These calculated values have been blurred a little, so none is exact

At the approximate HSE06 level, substitutional aluminum in diamond (C) shows an ε(+1/0) − E_v of 0.45 eV.

According to approximate HSE06, interstitial germanium (Ge_i) diffusion in MgO in Fm-3m, cubic (rock-salt, q = 0) has an E_mig within the (1 1 1) plane of 0.25 eV.

At the approximate HSE06 level, lanthanum replacing aluminum adjacent to a hydrogen interstitial in corundum (Al2O3) shows a binding energy E_b (E_F = E_v + E_g/2, energy released on pairing) of 0.6 eV.

According to approximate HSE06, interstitial silver (Ag_i) diffusion in CaF2 in Fm-3m, cubic (fluorite-type, q = +1) (remark: r2SCAN's barrier changed by -0.33 eV from the smaller supercell to the larger, so it may not be converged in the cell's size) has a 3D migration energy barrier E_m of 1.64 eV.

At the approximate HSE06 level, B on Si's site next to F on C's site in 4H-SiC in P63mc shows a binding energy E_b (B_Si′ + F_C^{•••} ⇌ (B_Si–F_C)^{••}, energy released on pairing) of 3.31 eV.

At the approximate HSE06 level, interstitial F next to interstitial O in zinc-blende SiGe in F-43m (an ordered alloy) (remark: F_i can rearrange into a lower defect) shows a binding energy E_b (neutral pair from neutral constituents, energy released on pairing) of 0.66 eV.

According to approximate HSE06, arsenic replacing tellurium adjacent to a cadmium vacancy in cubic CdTe (remark: As_Te–v_Cd(+3) can rearrange into a lower defect; As_Te–v_Cd(+2) can rearrange into a lower defect; As_Te–v_Cd can rearrange into a lower defect) has an ε(+3/+2) − E_v of 0.55 eV.

According to approximate HSE06, a vacancy of As next to interstitial H in zinc-blende AlAs in F-43m has a binding energy E_b (V_As^{•} + H_i′ ⇌ (V_As–H_i)^{×}, energy released on pairing) of 1.99 eV.